Values estimated by a neural network for real and hypothetical materials (not calculations):

compound  symmetry  case  functional  remark  (0/1-) thermodynamic transition level below the conduction band edge [eV]
aluminum arsenide (AlAs)  F-43m  substitutional oxygen on the arsenic site  ML-HSE06  further charges may be stable  0.60
zinc metatitanate (ZnTiO3)  R3c  substitutional nitrogen on the oxygen site  ML-r2SCAN with HSE06 band edges  further charges may be stable  2.96
strontium arsenate (Sr3(AsO4)2)  P21/c  substitutional iridium on the arsenic site  ML-r2SCAN with HSE06 band edges  further charges may be stable  2.04
IrSbP  P21/c  substitutional nitrogen on the phosphorus site  ML-r2SCAN with HSE06 band edges  further charges may be stable  0.36
aluminum carbide (Al4C3)  R-3m  substitutional magnesium on the aluminum site  ML-r2SCAN with HSE06 band edges  further charges may be stable  2.16
silicon nitride (Si3N4)  P31c  substitutional manganese on the silicon site  ML-HSE06  further charges may be stable  4.15
Na3BP2  P21/c  substitutional carbon on the phosphorus site  ML-HSE06  further charges may be stable  1.59
BaBe2Sb2  P-3m1  beryllium vacancy defect  ML-HSE06  further charges may be stable  0.70
K2AgNbS4  Fddd  substitutional manganese on the niobium site  ML-r2SCAN+rVV10 with HSE06 band edges  further charges may be stable  1.71
BaNdGaO4  P212121  substitutional strontium on the gallium site  ML-HSE06  further charges may be stable; 4f levels left out  4.20
BaAgAlSe3  P21/m  silver antisite on the barium site  ML-HSE06  further charges may be stable  1.68
YZnPO  R-3m  Mg on Y's site  ML-HSE06  further charges may be stable  2.02
AuAsO4  C2/c  N on As's site  ML-HSE06  further charges may be stable  0.86
Mg3HgTe4  P-43m  N on Te's site  ML-r2SCAN+rVV10 with HSE06 band edges  further charges may be stable  1.68
Mg2InPN4  Pmn21  magnesium antisite on the indium site  ML-r2SCAN with HSE06 band edges  further charges may be stable  2.68
molybdenum sulfide selenide (MoSeS)  R3m  hydrogen interstitial defect  ML-r2SCAN+rVV10 with HSE06 band edges  further charges may be stable  0.14